Values estimated by a neural network for possibly hypothetical materials (not simulated directly):

## Cd(0001) on Nb-ended NbB2(0001) (aluminium diboride structure)
ML-r²SCAN+rVV10 results
remark: this method failed a lab check
interface separation energy: 2.95 J/m²

## amorphous Ag23S51Se26
ML-r²SCAN with HSE06's shift results
remark: a learned potential made the glass; this method failed a lab check
predicted optical band gap Eg from the Tauc plot: 0.91 eV

## BaHg4Te5 in Pnma
ML-GW (G0W0 from r²SCAN) results
predicted bandgap: 0.98 eV

## amorphous Si0.77Ca0.23O0.708N0.708
ML-r²SCAN+rVV10 results
remark: a learned potential made the glass
elastic modulus: 129 GPa

## Ag2SmCs3Te4 in P-1
ML-GW (G0W0 from HSE06) results
remark: 4f levels left out
predicted bandgap: 2.85 eV

## Pd7Cd8Se in Pmna, migration of the Cd interstitial, ion charge: 2, path: the easiest
ML-r²SCAN+rVV10 on a learned potential's paths results
activation energy for migration: 0.35 eV

## PbZr0.5Sn0.5O3/Sr0.5Ca0.5Zr0.5Hf0.5O3 on AgNbO3(001)
an ML model of a dielectric-dependent hybrid with spin–orbit coupling results
remark: this method failed a lab check
conduction-band edge of the second layer above that of the first layer: 1.92 eV

## amorphous Sn8Te84S8
ML-DFT (r2SCAN) results
remark: a learned potential made the glass
DC dielectric constant: 40.9